Estimated by a model fitted to DFT

crystal & space group & system & functional & result \\
\hline
hexagonal La2O3 & - & C_La-Ca_La pair & ML-estimated HSE06 & binding energy (attraction positive) for C_La(-3) + Ca_La(-1) → C_La–Ca_La(-4) -0.04 eV \\
rutile GeO2 & P42/mnm & Nb_Ge substitutional defect as a nearest neighbour of In substituting for Ge & ML-estimated HSE06 & complex binding energy for total charge +1 0.27 eV \\
low quartz (SiO2) & - & complex of arsenic on the silicon site and a copper interstitial & surrogate HSE06 & pair binding energy at total charge 0 2.2 eV \\
cubic BN & - & O replacing a N atom beside a Cl atom occupying a N site & surrogate HSE06 & binding energy in the neutral charge state 1.41 eV \\
tetragonal SrTiO3 & - & Al_Ti-Li_Sr pair & ML-HSE06 & fixed-charge binding energy (q = 0) 0.44 eV \\
anatase TiO2 & I41/amd & W occupying one Ti site immediately neighbouring O at an interstitial site & surrogate HSE06 & pair binding energy for a Fermi level at the conduction band's bottom 0.25 eV \\
wurtzite AlN & - & nearest-neighbor pair of Y on the Al site and O in place of one N atom & ML-estimated HSE06 & equilibrium binding energy at mid-gap 0.54 eV \\
zinc-blende GaSb & F-43m & vacancy of Sb next to interstitial Na & surrogate HSE06 & energy lowering upon pairing, v_Sb(+1) + Na_i(+1) → v_Sb–Na_i(+2) 0.41 eV \\
rock-salt MgO & - & vacancy on the O site paired with a Cr interstitial & estimated HSE06 & stabilization energy of the pair in v_O(+2) + Cr_i(+3) → v_O–Cr_i(+5) -2.03 eV \\
β-Ga2O3 & - & Si on Ga's site next to interstitial Fe & estimated HSE06 & pair binding energy at total charge +3 -0.74 eV \\
monoclinic HfO2 & - & interstitial C next to interstitial Cu & ML-HSE06 & complex binding energy for total charge +1 0.75 eV \\
germanium & - & Be on Ge's site next to interstitial Cl & ML-HSE06 & binding energy (positive if they attract) (Be_Ge(-2) + Cl_i(+1) → Be_Ge–Cl_i(-1)) 1.2 eV \\
zincite (ZnO) & - & first-neighbour pair formed by substitutional F on the O site and Nb substituting for Zn & surrogate HSE06 & binding energy for E_F pinned at the conduction band's bottom -0.64 eV \\
monoclinic ZrO2 & - & F_O-Mo_Zr pair & surrogate HSE06 & binding energy for all-neutral constituents 0.88 eV \\
bulk 2H-MoS2 & - & first-neighbour pair formed by a single P atom replacing S and an extra N atom between lattice sites & ML-estimated HSE06 & binding energy with pair and constituents neutral 1.94 eV \\
hexagonal GaN & - & 1NN complex of Ta occupying one Ga site with F occupying one N site & estimated HSE06 & binding energy (positive if they attract) (F_N(0) + Ta_Ga(0) → F_N–Ta_Ga(0)) 0.97 eV \\
zinc-blende GaP & - & Na_Ga-Zn_Ga complex & ML-predicted HSE06 & binding energy (positive if they attract) (Na_Ga(0) + Zn_Ga(-1) → Na_Ga–Zn_Ga(-1)) 0.26 eV \\
diamond cubic Si & - & Pd on Si's site next to Pt on Si's site & ML-estimated HSE06 & binding energy associated with Pd_Si(0) + Pt_Si(0) → Pd_Si–Pt_Si(0) 1.22 eV \\
4H-SiC & P63mc & Ag_Si substitutional defect paired with an interstitial C atom at nearest-neighbour distance & estimated HSE06 & binding energy (Fermi level at the valence band's top) 1.57 eV \\
InGaZnO4 & P2/m & Fe on the In sublattice directly beside one W atom in place of a host In atom, an ordered alloy & estimated HSE06 & pair binding energy (Fe_In(-1) + W_In(+1) → Fe_In–W_In(0)) 0.42 eV \\
bixbyite In2O3 & - & S in place of one O atom beside Al in place of one In atom & surrogate HSE06 & binding energy, neutral complex from neutral partners 0.32 eV \\
zinc-blende InP & - & I_P-N_i complex & ML-HSE06 & binding energy associated with I_P(+2) + N_i(-1) → I_P–N_i(+1) 0.93 eV \\
zinc-blende ZnSe & - & In_Zn-Sc_Zn pair & estimated HSE06 & fixed-charge binding energy (q = 0) -0.24 eV \\
orthorhombic Si2N2O & - & Ge_Si substitutional defect paired with Ge on the Si sublattice at nearest-neighbour distance & ML-HSE06 & association energy for Ge_Si(0) + Ge_Si(0) → Ge_Si–Ge_Si(0) 0.04 eV \\
zinc-blende GaAs & - & first-neighbour pair formed by Te on the As sublattice and one F atom in an interstitial position & ML-predicted HSE06 & pair binding energy at total charge 0 0.44 eV \\
zircon, ZrSiO4 & - & Mo on the Si site next to substitutional P on the Si sublattice & ML-predicted HSE06 & binding energy of the pair in charge state +1 0.14 eV \\
C & Fd-3m & single Mn interstitial paired with interstitial Mn at nearest-neighbour distance & estimated HSE06 & binding energy associated with Mn_i(0) + Mn_i(0) → Mn_i–Mn_i(0) 2.92 eV \\
α-Al2O3 & - & nearest-neighbour configuration of a single Sb atom replacing Al and a single O vacancy & ML-HSE06 & energy lowering upon pairing, Sb_Al(+1) + v_O(0) → Sb_Al–v_O(+1) 2.51 eV \\
bixbyite Sc2O3 & - & complex of C at an O site and a H interstitial & ML-estimated HSE06 & pair binding energy at total charge -1 2.46 eV \\
zinc-blende ZnS & - & Ca-on-Zn substitution directly beside a single S vacancy & surrogate HSE06 & binding energy (positive if they attract) (Ca_Zn(0) + v_S(-2) → Ca_Zn–v_S(-2)) 0.72 eV \\
hafnon, HfSiO4 & - & complex of a missing silicon atom and an extra, interstitial copper atom & ML-predicted HSE06 & binding energy (Fermi level at the valence band's top) 1.46 eV \\
rhombohedral LaAlO3 & R-3c & nearest-neighbor pair of titanium substituting for lanthanum and substitutional rhenium on the aluminum sublattice & ML-estimated HSE06 & binding energy (positive if they attract) (Fermi level at the conduction band's bottom) 0.52 eV \\